Surrogate-model predictions

- monoclinic HfO2, nearest-neighbor pair of interstitial oxygen and a cobalt interstitial: ML-predicted HSE06 (remark: shallow levels aren't counted) transition level above valence band (+1/0) 2.02 eV
- rutile SnO2 (P42/mnm), Be on Sn's site next to Ca on Sn's site: surrogate HSE06 binding energy in the neutral charge state 1.95 eV
- 4H-SiC, Ba_Si–V_Si complex carrying total charge -4: ML-estimated HSE06 hopping barrier for long-range diffusion 4.12 eV
- zinc-blende GaP, complex of beryllium on the gallium site and interstitial cobalt: ML-HSE06 (remark: shallow levels aren't counted) transition level above valence band (0/-1) 2.22 eV